Surrogate-model predictions

Formula & System & Functional & Binding energy of the neutral pair [eV] \\
\hline
m-HfO2 & Lu on Hf's site next to Sn on Hf's site & ML-HSE06 & 0.15 \\